# Values estimated by a neural network for known or invented materials (not simulated directly)

compound, space group, functional, predicted band-gap energy [eV]
YBi2O4F, P4/mmm, ML-HSE06 hybrid DFT, 2.27
MgMn3Si8SnO22, "C222, no. 21", ML-HSE06 hybrid DFT, 3.88
Sr2PH, P21/c, ML-HSE06 hybrid DFT, 2.26
C12H10Br2NLiO5, "P-1, no. 2", ML-HSE06 hybrid DFT, 3.31